Machine-learning estimates for known or invented materials (not first-principles results)

Zn₀.₅₆In₀.₂₇Sn₀.₁₇Ox glass / ML-DFT (r2SCAN) (remark: a learned potential made the glass) / static dielectric constant: 14.6
CaLaZn₄Cu₄ in C2/m, monoclinic / ML-DFT (r2SCAN) / shear modulus: 24.9 GPa
Sc2Ni3Ti in Cmmm / ML-DFT (r2SCAN) / estimated band gap: 0.00 eV
yttrium silicon calcium oxynitride glass (Si/(Y+Si+Ca) = 0.46, Ca/(Y+Si+Ca) = 0.04, N/(N+O) = 0.31) / ML-r2SCAN with HSE06's shift (remark: a learned potential made the glass; this method failed a lab check) / estimated Tauc gap: 4.47 eV
Hf₂TaZn in P6/mmm, hexagonal / ML-DFT (r2SCAN) / estimated band gap: 0.00 eV
trigonal La₂O₃(011̄1)/CuInSe₂(101) stack / ML-r2SCAN+rVV10 with HSE06 band edges / valence offset (film less substrate): -1.78 eV
Tb₂MgSe₄ in Fd3̄m, cubic / ML-hybrid DFT (HSE06) / electronic permittivity: 5.54
zinc diphosphate in C2/m, monoclinic / ML-hybrid DFT (HSE06) / estimated band gap: 5.97 eV
amorphous Ge23Si11Sb4S62 / ML-r2SCAN+D3 (remark: a learned potential made the glass) / formation energy: -0.37 eV/atom
Pt₂B(0001)/LuN(100) stack, lattice match 2 / ML-r2SCAN+rVV10 with HSE06 band edges (remark: this method failed a lab check) / electron barrier: 0.16 eV
CeSb₄Pd₂Pt₆ in Immm, orthorhombic / ML-DFT (r2SCAN) / estimated band gap: 0.00 eV
Mg₂Sc₃Cr₄Co₆Ir in P6/mmm, hexagonal / ML-DFT (PBEsol) / resistivity at 300 K: 92 μΩ cm
InGa3O6 in P-1, interstitial Li / an ML model of the study of a defect (r2SCAN, against HSE06's band edges) (remark: further charges may be stable) / defect's formation energy in mid-gap, under the growth that favours it: -0.22 eV
La₃In/Ge(001) Schottky contact / ML-r2SCAN with HSE06 band edges (remark: this method failed a lab check) / electron barrier: 0.24 eV
Li₃NpO₄(OH)₂ in Cm, monoclinic / ML-hybrid DFT (HSE06) / estimated band gap: 3.30 eV
sodium indate in Pbcm, orthorhombic, vacant O site, in the growth that favours it most / ML-r2SCAN with HSE06 band edges (remark: further charges may be stable) / formation energy with Fermi level in mid gap: -0.12 eV
Sb₂Te₃(0001)/GeSe(001) stack / ML-r2SCAN+rVV10 with HSE06 band edges / valence offset (film less substrate): 0.03 eV
Ag₂ZnRuO₄ in P2/m, monoclinic, (100) surface plane, from the bulk band edges / ML-hybrid DFT (HSE06) / ionization potential: 5.53 eV
Tl3MnSb2Te6 in C2/m / ML-r2SCAN+rVV10 / plasma frequency: 2.31 eV
amorphous Ta65Sr35 oxide / ML-r2SCAN with HSE06's shift (remark: a learned potential made the glass; this method failed a lab check) / estimated Tauc gap: 4.98 eV
CH₅N₅O in P3̄, trigonal, vacant O site / ML-DD-RSH-CAM (remark: further charges may be stable) / transition level above valence band (0/-1): 6.51 eV
Pd₂Pt₃ in P3̄m1, trigonal, neutral vacant Pt site, Pt-rich / ML-DFT (r2SCAN) / formation energy: 0.86 eV
Zn0.4375Mg0.5625S0.3125Se0.6875/Si0.0625Ge0.84375Sn0.09375 on Si0.75Ge0.25(001) / ML-HSE06+SOC (remark: this method failed a lab check) / hole barrier from the first layer into the second: -2.23 eV
SrNdGaO₄ in I4mm, tetragonal, (110) surface plane / ML-r2SCAN+rVV10 (remark: 4f levels left out) / ionization potential: 6.03 eV
Th₅SiSe₅ in C2/m, monoclinic / ML-DFT (r2SCAN) / formation energy: -1.72 eV per atom
ZrNi₂Ga/H-terminated diamond(001) Schottky contact / ML-r2SCAN with HSE06 band edges (remark: this method failed a lab check) / electron barrier: 4.67 eV
Rb₄Sn₂Br₃F₉ in Cm, monoclinic / ML-DFT (r2SCAN) / mean lattice thermal conductivity with one isotope of each element at 300 K by the Boltzmann equation in r2SCAN: 0.46 W/(m K)
Al₆Sb₅ in R3̄c, rhombohedral, Te on the Sb site / ML-hybrid DFT (HSE06) (remark: further charges may be stable) / transition level above valence band (+1/0): 0.84 eV
Ti with B in solid solution (700 K) / ML-DFT (r2SCAN) / free energy of segregation to grain boundaries: -0.36 eV
Cu₂ZnGeSe₂S₂ in Pmn2₁, orthorhombic, F on the S site, in the growth that favours it most / ML-r2SCAN with HSE06 band edges (remark: further charges may be stable) / formation energy with Fermi level in mid gap: 1.55 eV
FeZrSi metallic glass (atomic ratio Fe:Zr:Si = 56:14:30) / ML-DFT (r2SCAN) (remark: a learned potential made the glass) / density: 6.49 g/cm³
β-AlIn0.25Ga0.75O3/β-AlGaO3 on β-Ga2O3(001) / an ML model of a dielectric-dependent hybrid+SOC (remark: this method failed a lab check) / electron barrier from the first layer into the second: 0.36 eV